Values estimated by a neural network for known or invented materials (not first-principles results):

[ML-HSE06] Ba2LaTaO6 [R-3]: high-frequency dielectric constant ε∞ = 4.05